{"formula": "RbCdScO3", "sg": "P1", "xc": "ML-r2SCAN+rVV10", "hole mass [m_e]": 3.4}
{"formula": "Zr2Ta3Ga2MoN11", "sg": "P2/c", "xc": "ML-DFT-r2SCAN", "hole mass [m_e]": 1.58}